ML estimates (not calculations):

Within ML-r²SCAN+rVV10, the interface between Cd(0001) and Ta-ended Ta$_2$AlC(0001) (211 MAX type) (remark: this method failed a lab check) is found to have a separation work of 2.92 J/m2.
a-Ga$_{66}$Ge$_6$Te$_{28}$ was studied in ML-r²SCAN+rVV10 (remark: a learned potential made the glass), where its E$_{form}$ equals -0.06 eV atom⁻¹.
Within ML-r²SCAN+rVV10, Ir6H8BKN4 (P21/c) (remark: without LO-TO splitting) is found to have a highest phonon wavenumber at q = 0 (without LO–TO splitting) of 2853 cm^-1.
LiSbTeO$_6$ (P$\bar{3}$1c, no. 163) was studied in an ML model of an optimally tuned hybrid with spin-orbit coupling, where its estimated band-gap energy equals 5.52 eV.
N on As's site in Sr3As4 (Fdd2) was studied in ML-HSE06 (remark: further charges may be stable), where its acceptor ionization energy (0/1-) equals 1.21 eV.
Sr3SbBO3 (P63/mmc) was studied in ML-GW (G0W0@r²SCAN), where its estimated band-gap energy equals 3.74 eV.
A neutral As vacancy in SiAs2 (Pbam) (As-rich) was studied in ML-r²SCAN+rVV10, where its ΔE$_f$ equals 2.37 eV.
Ca$_3$Mg$_9$Ga$_4$P$_{12}$ (Pnma, no. 62) was studied in ML-r²SCAN (remark: without LO-TO splitting), where its highest phonon wavenumber at q = 0 (without LO–TO splitting) equals 402 cm^-1.